LaNi3 (space group Pm-3m), La and Ni on each other's sites, charge: 0
functional: ML-r²SCAN
antisite pair formation energy (nearby sites): 2.60 eV

Mg2SeS3 (space group C2/m), S vacancy, in the growth that favours it most
functional: ML-r²SCAN+rVV10 with HSE06 band edges
remark: further charges may be stable
energy of defect formation with the Fermi level at the gap centre: 0.87 eV

YN(100) deposited on Mo2B(211)
functional: ML-r²SCAN+rVV10
remark: this method failed a lab check
ideal work of separation: 2.14 J m⁻²

Nb2O5(100) contacted by HoMg(110)
functional: ML-r²SCAN+rVV10 with HSE06 band edges
remark: this method failed a lab check; 4f levels left out
electron Schottky barrier: 0.26 eV

Ce2HfSb2F4 (space group P-3m1)
functional: ML-r²SCAN
remark: without LO-TO splitting
maximum zone-center phonon frequency (no LO-TO splitting): 349 1/cm

WTi (space group Pmma), (100) surface
functional: ML-PBEsol
surface energy σ: 2.65 J m⁻²

FeGaB (space group No. 164)
functional: ML-r²SCAN
modulus of rigidity (G): 84 GPa

glassy Ta0.68Hf0.19P0.13O2.405
functional: ML-r²SCAN with HSE06's shift
remark: a learned potential made the glass; this method failed a lab check
predicted optical band gap Eg from the Tauc plot: 4.80 eV

glassy As11Ge22S42Se25
functional: ML-r²SCAN with HSE06's shift
remark: a learned potential made the glass; this method failed a lab check
predicted optical band gap Eg from the Tauc plot: 2.09 eV

H7C9SeN5O6 (space group No. 4), (011) facet
functional: ML-r²SCAN
ionization energy: 6.39 eV

Ba2GeO4 (space group No. 14), In_Ba
functional: ML-DD-RSH-CAM
remark: further charges may be stable
ε(0/-) − Ev: 4.77 eV

ZrO2 (space group P21/c), Al on Zr's site
functional: ML-HSE06
remark: further charges may be stable
ε(0/-) − Ev: 0.94 eV

Fe3Pd2 (space group No. 123), (112) facet
functional: ML-RPBE
OH adsorption energy using the revised PBE functional of Hammer, Hansen and Nørskov: -0.61 eV

ScAl3(BO3)4 (space group No. 155), (01-12) facet
functional: ML-r²SCAN
surface energy σ: 1.28 J m⁻²

Ca3Nd4Ge4O17 (space group No. 1)
functional: ML-r²SCAN
electronic part of the relative permittivity (εel): 3.67

CaV2Al4 (space group No. 139)
functional: ML-r²SCAN
plasma frequency: 2.27 eV

CaMn2N3 (space group No. 13), evaluated at temperature T = 300 K
functional: ML-r²SCAN
phonon thermal conductivity of the isotopically pure crystal: 5.3 W m-1 K-1

C14H11P5 (space group No. 2)
functional: ML-r²SCAN+rVV10
hole effective mass mp*: 5.7 m₀

Y2NiAlO6 (space group No. 5)
functional: ML-r²SCAN+U
predicted Eg: 0.76 eV

AcSc3(BO3)4 (space group C2/c), (11-1) surface, from the bulk band edges
functional: ML-HSE06
ionization energy: 7.73 eV

ZnTiO3(10−14) covered by Bi(0001)
functional: ML-r²SCAN+rVV10
remark: this method failed a lab check
ideal work of separation: 0.37 J m⁻²

Au2InSn (space group No. 123)
functional: ML-r²SCAN
ΔHf: -0.09 eV per atom

PtSc2ZrO6 (space group No. 8), (010) facet, from the bulk band edges
functional: ML-r²SCAN
ionization energy: 4.74 eV

Pd8Al2Si (space group C2/m)
functional: ML-r²SCAN
ΔHf: -0.64 eV per atom